Machine-learning estimates, not calculations

crystal; functional; remark; work of separation (WoS) [J m⁻²]
cubic SrS(100) with an orthorhombic CdP2(100) overlayer; surrogate r²SCAN+rVV10; -; 0.5
hexagonal Cr2AlC(0001) with a hexagonal Hf2S(0001) overlayer; surrogate r²SCAN+rVV10; -; 4.8
cubic Lu2O3(110) with a cubic Co2MnGa(100) overlayer; surrogate r²SCAN+rVV10; this method failed a lab check: work of separation; 1.7
I41/amd Mo2N(101) on Fd-3m LaMg2(100); surrogate r²SCAN+rVV10; -; 3.4
hexagonal Zr(0001) with a cubic PdCu3(100) overlayer; surrogate r²SCAN+rVV10; -; 4.2
trigonal MgBe2N2(10-11) with an orthorhombic YSi(111) overlayer; surrogate r²SCAN+rVV10; this method failed a lab check: work of separation; 0.8
orthorhombic W2C(010) with a cubic LuRh2(110) overlayer; surrogate r²SCAN+rVV10; -; 4.7
cubic SrS(100) with a tetragonal SrTiN2(001) overlayer; surrogate r²SCAN+rVV10; -; 0.5
tetragonal NbIr(110) with a hexagonal PtSb(10-10) overlayer; surrogate r²SCAN+rVV10; -; 3.2
rhombohedral KErTe2(10-11) with a tetragonal Ta5Ge3(110) overlayer; surrogate r²SCAN+rVV10; this method failed a lab check: work of separation; 1.3
monoclinic Cu2SiSe3(010) with a cubic Mg2Si(110) overlayer; surrogate r²SCAN+rVV10; -; 1.1
Fd-3m ScNi2(110) on Pm-3m Pd3Sn(111); surrogate r²SCAN+rVV10; -; 3.5